These calculated values have been blurred a little, so none is exact.

We report the approximate dielectric-dependent hybrid+SOC electron barrier from the first layer into the second for an Ag₀.₅Na₀.₅SbO₃/LaAlO₃ heterostructure on a (001) LaAlO₃ substrate (remark: this method failed a lab check: barrier for electrons) as 3.55 eV.
For a Ga₀.₁₈₇₅In₀.₈₁₂₅Sb/InSb heterostructure on a (001) In₀.₈₁₂₅Ga₀.₁₈₇₅Sb substrate, we find the approximate HSE06+SOC electron barrier from the first layer into the second to be about 0.2 eV.
Entry for a Ge₀.₂₁₈₇₅Si₀.₇₈₁₂₅/Ge₀.₀₃₁₂₅Si₀.₉₆₈₇₅ heterostructure on a (001) Si₀.₉₆₈₇₅Sn₀.₀₃₁₂₅ substrate: approximate HSE06+SOC electron barrier from the first layer into the second = about 0.0 eV.
Applied to a Pb₀.₅Sr₀.₅SnO₃/LaInO₃ heterostructure on a (001) NdScO₃ substrate (remark: this method failed a lab check: barrier for electrons), approximate dielectric-dependent hybrid+SOC gives the electron barrier from the first layer into the second as 1.15 eV.
In the approximate HSE06+SOC description of In0.9375Ga0.0625As0.75Sb0.25/InAs on GaSb(001), the electron barrier from the first layer into the second is about 0.22 eV.
The electron barrier from the first layer into the second obtained with approximate dielectric-dependent hybrid+SOC for a β-Ga₁.₇₅In₀.₂₅O₃/β-Al₀.₂₅In₀.₂₅Ga₁.₅O₃ heterostructure on a (−201) β-Ga₂O₃ substrate is 0.32 eV.
Here the electron barrier from the first layer into the second for an InSb₀.₁₈₇₅As₀.₈₁₂₅/Ga₀.₆₂₅Al₀.₃₇₅Sb heterostructure on a (001) InAs substrate is given by approximate HSE06+SOC as 1.3 eV.
The entry for a β-Ga₀.₇₅Al₁.₂₅O₃/β-Ga₁.₅Al₀.₅O₃ heterostructure on a (010) β-Ga₂O₃ substrate records the approximate dielectric-dependent hybrid+SOC electron barrier from the first layer into the second as -0.85 eV.
Density functional theory with approximate HSE06+SOC puts the electron barrier from the first layer into the second for an Al₀.₃₁₂₅Ga₀.₆₈₇₅As₀.₆₂₅Sb₀.₃₇₅/GaAs heterostructure on a (001) GaAs substrate at -0.27 eV.
For reference, the approximate HSE06+SOC electron barrier from the first layer into the second for a Ga₀.₂₅Al₀.₇₅As/Al₀.₂₅Ga₀.₇₅P₀.₆₈₇₅Sb₀.₃₁₂₅ heterostructure on a (001) GaAs substrate is about -0.1 eV.
Next is an In₀.₅Ga₀.₅As₀.₅₆₂₅Sb₀.₄₃₇₅/InAs heterostructure on a (110) InAs substrate, where approximate HSE06+SOC puts the electron barrier from the first layer into the second at -0.21 eV.
System: Si0.9375Ge0.0625/Si0.59375Ge0.40625 on Si(001); functional: approximate HSE06+SOC; electron barrier from the first layer into the second: 0.28 eV.
In approximate HSE06+SOC, the electron barrier from the first layer into the second associated with a Ga₀.₆₈₇₅Al₀.₃₁₂₅N/Ga₀.₈₇₅In₀.₁₂₅N heterostructure on a (0001) Mg₀.₀₆₂₅Zn₀.₉₃₇₅O substrate is about -0.61 eV.
System: a Si₀.₆₈₇₅Ge₀.₁₈₇₅Sn₀.₁₂₅/Ge₀.₇₅Si₀.₂₅ heterostructure on a (110) Si₀.₅Ge₀.₅ substrate; functional: approximate HSE06+SOC; electron barrier from the first layer into the second: about 0.41 eV.
Property: electron barrier from the first layer into the second; system: an In₀.₈₇₅Ga₀.₁₂₅As₀.₆₂₅P₀.₃₇₅/InP heterostructure on a (001) InP substrate; approximate HSE06+SOC value: about 0.0 eV.
The electron barrier from the first layer into the second that approximate HSE06+SOC assigns to a Ge₀.₄₃₇₅Si₀.₅₆₂₅/Ge heterostructure on a (001) Si₀.₂₅Ge₀.₇₅ substrate is 0.6 eV.
Here the electron barrier from the first layer into the second for Al0.125Ga0.875N/In0.3125Al0.5625Ga0.125N on ZnO(0001) is given by approximate HSE06+SOC as about -0.5 eV.
